Estimates, from a fitted model

Table. ML-estimated band gap [eV].
Ti₂MnO₆: 1.98
ZnIn₂Se₂.₉Te₁.₁: 1.73
AlP₀.₉₈As₀.₀₂: 2.43
Si₀.₈₅Ge₀.₁₅Sb: 0.99
Pt₂Cs₂C₈SN₈: 4.12
CsNa₃Pb₀.₉La₀.₁O₄: 2.33
GeSe0.05S0.95: 1.58
Lu₂Mo₀.₄Te₀.₆O₆: 3.22